Output of a DFT surrogate for known or invented materials

With ML-r2SCAN, we obtain for columbite NiNb2O6 a direction-averaged coefficient of linear thermal expansion (CLTE) at room temperature of 6.0 ppm/°C.
With ML-r2SCAN, quasi-harmonic to first order, we obtain for the zinc silicide ZnSi in P6_3/mmc a mean linear thermal expansion coefficient at room temperature from r2SCAN of 17.7 ppm/°C.
Calculations on the barium platinum tin oxide BaPtSn2O6 in Cmmm with ML-r2SCAN, quasi-harmonic to first order yield a mean linear thermal expansion coefficient at room temperature from r2SCAN of 6.3 ppm/°C.
Calculations on the strontium boride Sr5B6 in Cmmm with ML-r2SCAN, quasi-harmonic to first order yield a mean linear thermal expansion coefficient at room temperature from r2SCAN of 14.0 ppm/°C.